Predictions of a model fitted to DFT for possibly hypothetical materials (not simulated directly)

[ML-r²SCAN] ordered CdSnSb₀.₅P₁.₅ in #17, (010) facet: ionization energy = 5.13 eV
[ML-r²SCAN] CsSrNbS₄ in #11, (001) facet: ionization energy = 4.72 eV
[ML-r²SCAN] CeGe₇O₁₆ in #1, (1-11) facet: ionization energy = 7.81 eV
[ML-r²SCAN+rVV10] As₅AgSe₈ in #5, (100) facet: ionization energy = 5.21 eV
[ML-r²SCAN+rVV10] Ga₂SiSe in #122, (110) facet: ionization energy = 5.23 eV
[ML-r²SCAN] TaAuO4 in P21, (10-1) surface: ionization energy = 7.21 eV
[ML-r²SCAN] C₂₆H₃₂N₂O₂ in #1, (100) facet: ionization energy = 4.90 eV
[ML-r²SCAN] ThAs₂O₇ in #4, (111) facet: ionization energy = 7.45 eV
[ML-r²SCAN] Cd2TeO5 in P321, (10-10) surface: ionization energy = 6.73 eV
[ML-r²SCAN+U] MgZnMo3O8 in P63mc, (10-10) surface: ionization energy = 5.16 eV
[ML-r²SCAN+rVV10] SrCu₂O₂ in #141, (100) facet: ionization energy = 3.77 eV
[ML-r²SCAN+rVV10] In₂Sc₃S₆ in #15, (010) facet: ionization energy = 5.09 eV
[ML-r²SCAN+U+rVV10] CaMo(BO₃)₂ in #15, (001) facet: ionization energy = 4.95 eV
[ML-r²SCAN] RuInB₂₄C₄ in #44, (010) facet: ionization energy = 4.68 eV
[ML-r²SCAN] TlLaSe2 in R-3m, (10-14) surface: ionization energy = 4.53 eV
[ML-r²SCAN] Zn6Hf9N16 in C2/m, (311) surface: ionization energy = 4.45 eV
[ML-r²SCAN+rVV10] bismuth oxide in #62, (111) facet: ionization energy = 5.26 eV
[ML-r²SCAN] HoB₂O₄(OH) in #14, (100) facet (remark: 4f levels left out): ionization energy = 6.95 eV
[ML-r²SCAN+rVV10] Ni₂GaSeS₂ in #1, (-111) facet: ionization energy = 5.41 eV
[ML-r²SCAN] InSb in F-43m, (110) surface: ionization energy = 4.72 eV
[ML-r²SCAN] lanthanum scandate in #74, (110) facet: ionization energy = 5.41 eV
[ML-r²SCAN+rVV10] KCl in Fm-3m, (110) surface: ionization energy = 6.39 eV
[ML-r²SCAN] BGa₄Sb₅ in #82, (120) facet: ionization energy = 4.67 eV
[ML-r²SCAN+rVV10] C₂₂H₈F₈I₄ in #2, (1-10) facet: ionization energy = 5.82 eV
[ML-r²SCAN+rVV10] CaSeS2 in P-421m, (001) surface: ionization energy = 5.92 eV
[ML-r²SCAN] ordered CaAl₁.₅In₀.₅S₄ in #1, (001) facet: ionization energy = 6.26 eV
[ML-r²SCAN+D3] tin monosulfide in #62, (100) facet: ionization energy = 4.73 eV
[ML-r²SCAN+rVV10] cesium monoantimonide in #19, (011) facet: ionization energy = 2.11 eV
[ML-r²SCAN] Bi₃Ga₅Te₁₂ in #2, (010) facet: ionization energy = 5.17 eV
[ML-r²SCAN] ZnMn₂O₈ in #147, (0001) facet: ionization energy = 8.79 eV
[ML-r²SCAN+rVV10] Bi₂MgTe₄ in #166, (10-14) facet: ionization energy = 5.01 eV
[ML-r²SCAN] TlGeS₃ in #162, (0001) facet: ionization energy = 5.89 eV